Estimated by a model fitted to DFT

estimated r2SCAN+rVV10 gives the V(110) [Im-3m]/CuS2(110) [Pa-3] interface an interfacial work of separation of 4.87 J/m^2.
estimated r2SCAN+rVV10 predicts that the Ta3B2(100) [P4/mbm]/TaB(010) [Cmcm] interface has an interfacial work of separation of 6.58 J/m^2.
estimated r2SCAN+rVV10 predicts that the Ti5Si4(001) [P41212]/BaNbO3(100) [Pm-3m] interface has an interfacial work of separation of 2.52 J/m^2.
estimated r2SCAN+rVV10 gives the W(110) [Im-3m]/Ho(10-10) [P63/mmc] interface an interfacial work of separation of 3.56 J/m^2.